## ErMg (100)/Y₃Al₅O₁₂ (110)
ML-r²SCAN+rVV10 with HSE06 band edges results
remark: this method failed a lab check; 4f levels left out
electron injection barrier: 1.09 eV

## SnBiTe [I4mm]
ML-r²SCAN+rVV10 results
Drude plasma frequency: 5.69 eV

## trigonal Sr₂Bi₂Se₅ [P-3m1, #164]
ML-r²SCAN+rVV10 results
rigidity modulus: 21.7 GPa

## orthorhombic Mn₁₅O₁₆ [Immm, #71]
ML-r2SCAN meta-GGA results
heat of formation: -1.94 eV per atom

## orthorhombic CoSb₂ [P2₁2₁2, #18]
ML-r2SCAN meta-GGA results
Drude plasma frequency: 1.64 eV

## CuAlS₂ (101) on top of PbS (111)
ML-r²SCAN+rVV10 with HSE06 band edges results
valence band offset ΔEv (positive if lower in PbS): -1.28 eV

## monoclinic Cr₂LaKO₈ [P2₁/c, #14]
ML-r2SCAN meta-GGA results
electronic dielectric constant: 3.40

## Mn₃₉Fe₂₃Ta₄B₃₄ amorphous alloy
ML-r2SCAN meta-GGA results
remark: a learned potential made the glass; the modulus is about 15% above a fully relaxed glass's
Young's modulus E: 195 GPa

## Zn2P2S6 [P-1]
ML-r2SCAN meta-GGA results
incompressibility: 20.2 GPa

## monoclinic Cd₃U₇As₇Br₉ [P2₁/c, #14]
ML-r²SCAN+U results
remark: without LO-TO splitting
maximum zone-center phonon frequency (no LO-TO splitting): 220 cm^-1

## Ru solute in Co at 550 K
ML-r2SCAN meta-GGA results
free energy of solute segregation to grain boundaries: -0.23 eV

## tetragonal Fe₂CdTe₄ [I-42m, #121]
ML-r2SCAN meta-GGA results
mh*: 0.90 m₀